These calculated values have been blurred a little, so none is exact.

Using approximate HSE06, we find that the migration barrier (in all three dimensions) for Hf migration by the vacancy mechanism in In2O3 (Ia-3, bixbyite, on In's site, paired with a vacancy of In, charge -2) is 3.56 eV.
Question: For the Si$_{0.5}$Ge$_{0.5}$/Si(111) interface (remark: the alloy is an ordered stand-in), what is the conduction band offset (Si0.5Ge0.5 less Si) in approximate HSE06? Answer: 0.1 eV.
Result for the indium-iron pair (In$_{Ga}$–Fe$_{Ga}$) in beta-gallium oxide (C2/m, monoclinic), approximate r2SCAN level, transition level above valence band (+1/0): about 0.86 eV.
The entry for the boron-boron pair (B$_{Si}$–B$_{Si}$) in β-silicon nitride (P6$_{3}$/m, hexagonal) (remark: the host may rearrange around B_Si–B_Si(0)) records the approximate HSE06 binding energy (positive if they attract) (between neutral defects) as about 0.96 eV.
The table lists the approximate HSE06 metastable transition level below conduction band (0/-1) for F on O's site next to interstitial N in monoclinic HfO2 (P21/c) (remark: F_O–N_i can rearrange into a lower defect) as about 2.4 eV.
What does approximate HSE06 give for the metastable transition level below conduction band (-5/-6) of Ti on Hf's site next to interstitial O in HfO2 (Pca21) (remark: Ti_Hf–O_i(-6) may not be converged)? 0.44 eV.
Approximate r2SCAN | crystalline Cr$_{3}$Ni in contact with a-ZrO$_{2}$, with 2 interfacial O atoms per nm² (remark: a learned potential made the glass) | unrelaxed work of separation | 3.22 J/m²
Property: electron barrier from the first layer into the second; system: the InPSb (18.75% Sb)/ZnSeTe (93.75% Te) heterojunction, pseudomorphic on GaSb(110) (remark: this method failed a lab check: barrier for electrons); approximate HSE06+SOC value: 1.06 eV.
